Estimated by a model fitted to DFT

[estimated r2SCAN meta-GGA] ZrO2 (space group P21/c), S migration by the vacancy mechanism, monoclinic, on O's site, paired with a vacancy of O, charge -2: migration barrier = 3.05 eV